Values estimated by a neural network for known or invented materials (not calculations)

ML-DFT (r2SCAN) run on crystalline Ni3Ti on amorphous SiO2 (remark: a learned potential made the glass; this method failed a lab check) finished: gate electrode EWF = 4.17 eV
ML-HSEsol run on Zn2(CH2)F3 (P2221) finished: predicted E_g = 4.98 eV
ML-hybrid DFT (HSE06) run on K6Rb12Ge5O4 (P-6m2, #187) finished: predicted E_g = 0.00 eV
ML-hybrid DFT (HSE06) run on Ba2NiMoO6 (Fm-3m), (111) surface, from the bulk band edges finished: valence band maximum below the vacuum level = 5.42 eV